About these data: all values are estimated by a machine-learned model of the named method and are neither calculated nor measured. Some random noise has been added.

With ML-estimated r2SCAN, the dopant segregation energy (best interface site relative to the semiconductor interior, negative if the interface is preferred) for the Co interstitial at the buried interface of amorphous Ta0.7Ga0.3O2.2-covered Si(001) (remark: an idealized interface; a learned potential made the glass) is -0.1 eV.
ML-estimated r2SCAN puts the solute segregation energy (energy with the dopant at its preferred interface site less that with it in the semiconductor) for the C-on-Ge substitution at the Cu/Ge(110) interface (remark: an idealized interface) at -0.3 eV.
The predicted binding energy (drop in energy from two distant neutral defects to one neutral pair) for zinc-blende CdTe with As on the Te sublattice sitting right next to the Pd-on-Cd substitution, using ML-estimated HSE06, is about 1.1 eV.
With exchange and correlation described by ML-estimated r2SCAN, the best-site segregation energy for the Li_i defect at the boundary between Si(001) and a film of TiSb (remark: an idealized interface) is -0.9 eV.
With ML-estimated r2SCAN+rVV10, the work of adhesion (energy per area to part the interface into relaxed surfaces, leaving the impurity where the energy is lower) for the CuPd(110)/WO2(100) (tugarinovite structure) interface with 6.3 atoms/nm² of F (remark: this method has passed no lab check, and failed one on pairs that react) is 0.6 J/m².
